Approximate values from a learned model for known or invented materials:

C₁₆H₁₇BrN₂O₄ (#2), O vacancy migration, ion charge: -2, path: the easiest; ML-r²SCAN on a learned potential's paths; migration barrier 1.03 eV
NaBaScF6 (P-31c), Ba migration by the interstitial mechanism, charge: 1, path: the easiest; ML-HSE06 on a learned potential's paths; migration barrier 1.00 eV
SrTi3Ge (P4/nmm), Sr migration by the vacancy mechanism, path: the easiest; ML-r²SCAN on a learned potential's paths; migration barrier 0.69 eV
Al₃AgAs₂O₂ (#115), Ag diffusing interstitially, ion charge: 1, path: the easiest; ML-r²SCAN+rVV10 on a learned potential's paths; migration barrier 0.11 eV
GeCl2 (Pnma), Cl migration by the interstitial mechanism, charge: -1, path: the easiest; ML-r²SCAN+rVV10 on a learned potential's paths; migration barrier 0.18 eV
zinc gallate (#227), O vacancy migration, ion charge: -2, path: the easiest; ML-r²SCAN on a learned potential's paths; migration barrier 1.25 eV
NiV2O6 (P-1), Ni migration by the vacancy mechanism, charge: 2, path: the easiest; ML-HSE06 on a learned potential's paths; migration barrier 1.41 eV
Fe₁₃ZrDy₂B₇Sb (#65), B vacancy migration, path: the easiest; ML-r²SCAN on a learned potential's paths; migration barrier 2.15 eV
Mg₂Ta₂O₇ (magnesium tantalum oxide) (#15), Mg vacancy migration, ion charge: 2, path: the easiest; ML-HSE06 on a learned potential's paths; migration barrier 1.25 eV
MgMnZr2O5N (P31m), Mn migration by the vacancy mechanism, charge: 2, path: the easiest; ML-r²SCAN on a learned potential's paths; migration barrier 1.64 eV
Ti₃Fe₄As₄ (titanium iron arsenide) (#6), Fe vacancy migration, path: the easiest; ML-r²SCAN on a learned potential's paths; migration barrier 1.40 eV
Bi₂NiS₄ (bismuth nickel sulfide) (#130), Ni vacancy migration, ion charge: 2, path: the easiest; ML-r²SCAN on a learned potential's paths; migration barrier 1.25 eV
triniobium aluminide (#223), Nb diffusing interstitially, path: the easiest; ML-r²SCAN on a learned potential's paths; migration barrier 0.15 eV
Co-Ni-Ir compound CoNiIr (#12), Ni diffusing interstitially, path: the easiest; ML-r²SCAN on a learned potential's paths; migration barrier 0.48 eV
Sr₃SiO (#221), O vacancy migration, path: the easiest; ML-r²SCAN+rVV10 on a learned potential's paths; migration barrier 3.64 eV
Cu₂MnS₃ (copper manganese sulfide) (#44), Cu vacancy migration, path: the easiest; ML-r²SCAN on a learned potential's paths; migration barrier 0.62 eV
CaYAuS3 (Cmcm), Y migration by the vacancy mechanism, charge: 1, path: the easiest; ML-r²SCAN on a learned potential's paths; migration barrier 1.76 eV
potassium calcium fluoride (#221), F diffusing interstitially, ion charge: -1, path: the easiest; ML-r²SCAN on a learned potential's paths; migration barrier 0.28 eV
SrCe₂Cu₆O₇ (strontium cerium copper oxide) (#143), Sr vacancy migration, ion charge: 2, path: the easiest; ML-HSE06 on a learned potential's paths; migration barrier 1.90 eV
CoYCaTe₂S (#63), Co vacancy migration, ion charge: 1, path: the easiest; ML-r²SCAN on a learned potential's paths; migration barrier 1.18 eV
Mo₃Ge (molybdenum germanide) (#223), Mo vacancy migration, path: the easiest; ML-r²SCAN on a learned potential's paths; migration barrier 1.64 eV
strontium hafnate (#161), O vacancy migration, ion charge: -2, path: the easiest; ML-HSE06 on a learned potential's paths; migration barrier 0.55 eV
TlCrS₂ (thallium chromium sulfide) (#160), S diffusing interstitially, path: the easiest; ML-HSE06 on a learned potential's paths; migration barrier 0.44 eV
barium carbonate (#62), Ba diffusing interstitially, ion charge: 2, path: the easiest; ML-HSE06 on a learned potential's paths; migration barrier 0.51 eV
Ba₃GaGe₂ (barium gallium germanide) (#46), Ba diffusing interstitially, path: the easiest; ML-r²SCAN on a learned potential's paths; migration barrier 0.35 eV
NbS2 (R3m), S migration by the vacancy mechanism, path: the easiest; ML-r²SCAN+rVV10 on a learned potential's paths; migration barrier 1.00 eV
LaPd2Zn2Ge (P4/mmm), Pd migration by the interstitial mechanism, path: the easiest; ML-r²SCAN on a learned potential's paths; migration barrier 0.41 eV
barium fluoride (#225), F diffusing interstitially, ion charge: -1, path: the easiest; ML-r²SCAN on a learned potential's paths; migration barrier 0.58 eV
quicklime (#225), Ca diffusing interstitially, ion charge: 2, path: the easiest; ML-HSE06 on a learned potential's paths; migration barrier 0.76 eV
α-calcium fluoride, F vacancy migration, ion charge: -1, path: the easiest; ML-r²SCAN on a learned potential's paths; migration barrier 0.38 eV
Ta₄C₃Si (#221), Si diffusing interstitially, path: the easiest; ML-r²SCAN on a learned potential's paths; migration barrier 0.49 eV
tantalum monosulfide (#194), Ta vacancy migration, path: the easiest; ML-r²SCAN on a learned potential's paths; migration barrier 2.21 eV